Estimated by a model fitted to DFT

formula	theory	remark	work of separation [J/m²]
Ti (0001) deposited on rock salt-type TaN (001)	ML-predicted r2SCAN+rVV10	this method has passed no lab check, and failed one on pairs that react	3.69